# Output of a DFT surrogate for real and hypothetical materials (not first-principles results)

ML-r2SCAN+U and HSE06 run on Fe2W3O9 (space group P6_3/m) finished: ε_∞ = 5.7
ML-r2SCAN run on Fr2ZnN4H8 (space group P-1) finished: ε_∞ = 3.0
ML-HSE06 run on Cd2HgTe2Se (space group Cmc2_1) finished: ε_∞ = 7.7
ML-r2SCAN run on CaAgI3 (space group P42) finished: r2SCAN electronic dielectric constant = 4.0
ML-r2SCAN run on Zn3Sn9Mo4O24 (space group C2) finished: ε_∞ = 5.6
ML-HSE06 run on Na2PSeS2 (space group C2/m) finished: ε_∞ = 3.9
ML-HSE06 run on Sr2AlTaO6 (space group Fm-3m) finished: ε_∞ = 3.9
ML-r2SCAN run on melilite-type ZnBa2Ge2O7 finished: ε_∞ = 3.1
ML-r2SCAN+U and HSE06 run on MoInSn2O6 (space group P2_1/c) finished: ε_∞ = 5.8
ML-HSE06 run on Sr2CaSbAs (space group P3m1) finished: ε_∞ = 6.9
ML-r2SCAN and PBEsol+U run on AlGeTe3 (space group R-3) finished: ε_∞ = 12
ML-HSE06 run on Sr3BN3 (space group P4/mmm) finished: ε_∞ = 4.6
ML-r2SCAN+U and HSE06 run on V4CaO9 (space group P4/n) finished: ε_∞ = 3.7
ML-HSE06 run on Mn3SeO6 (space group R-3) finished: ε_∞ = 3.9
ML-r2SCAN and r2SCAN+rVV10 run on NaClO2·3H2O (space group P-1) finished: ε_∞ = 2.2
ML-r2SCAN run on Zn3NiO4 (space group Pmn2_1) finished: ε_∞ = 4.8